According to ML-DFT (r2SCAN), InGaSe<sub>3</sub> (C2/m) has a clamped-ion permittivity ε<sub>∞</sub> computed with the r2SCAN functional of 7.5.

According to ML-hybrid DFT (HSE06), Li<sub>2</sub>(H<sub>3</sub>PO<sub>4</sub>)(SeO<sub>4</sub>) (Pc) has a high-frequency dielectric constant ε<sub>∞</sub> of 2.3.

At the ML-hybrid DFT (HSE06) level, CaMoPoO<sub>6</sub> (P2<sub>1</sub>2<sub>1</sub>2) shows a formation energy per atom of -1.9 eV atom⁻¹.

At the ML-r2SCAN+rVV10 with HSE06 band edges level, Fm-3m SrO(100) on F-43m GaAs(100), fit 2 shows a VBO (film relative to the substrate) of -2.8 eV.

According to an ML model of the study of adsorption in HSE06+D4 (starting from r2SCAN's structures), the (110) surface of Y12Co6Si (Im-3) has a HSE06+D4 adsorption energy of hydrogen of -1.2 eV.

According to ML-hybrid DFT (HSE06), the (001) face of SrYBS<sub>4</sub> (P2<sub>1</sub>/m) (from the bulk band edges) has an E<sub>vac</sub> − E<sub>VBM</sub> of 3.7 eV.

According to ML-r2SCAN+rVV10, BiOI monolayer in contact with Ti(0001) has an unrelaxed work of adhesion of 1.2 J/m^2.

According to ML-r2SCAN+rVV10, the (110) face of Al<sub>2</sub>SiSe (I-42d) has an E<sub>vac</sub> − E<sub>VBM</sub> of 5.3 eV.

At the ML-HSE06+SOC level, the AlAs<sub>0.75</sub>P<sub>0.25</sub>/AlP<sub>0.6875</sub>Sb<sub>0.3125</sub> heterojunction, coherently strained to (001)-oriented In<sub>0.4375</sub>Ga<sub>0.5625</sub>P (remark: this method failed a lab check) shows a CBO (second layer relative to the first layer) of 0.0 eV.

According to ML-DFT (r2SCAN), TaMoO<sub>4</sub> (P2/c) has a hole effective mass of 6 m_0.

At the ML-r2SCAN+rVV10 level, amorphous Sn73Nb14Ag13 oxide (remark: a learned potential made the glass) shows a ρ of 6.4 g/cm³.

According to ML-DFT (r2SCAN), TiInO (Cm) has a formation energy per atom of -1.8 eV atom⁻¹.

According to ML-DFT (r2SCAN), PbTcAsF (P4/nmm) has a predicted energy band gap of 0.0 eV.

At the ML-HSE06+SOC level, Al0.9375Ga0.0625As0.3125P0.25Sb0.4375/Ge on AlAs(110) (remark: this method failed a lab check) shows a VBO (first layer relative to the second layer) of -0.6 eV.

At the ML-r2SCAN+rVV10 level, amorphous Ga68Ta32 oxide (remark: a learned potential made the glass) shows a ρ of 6.1 g/cm³.

At the ML-DFT (r2SCAN) level, glassy C-Si (32 at.% Si, balance C, ρ = 2.476 g/cm³) (remark: a learned potential made the glass) shows an ε(0) of 14.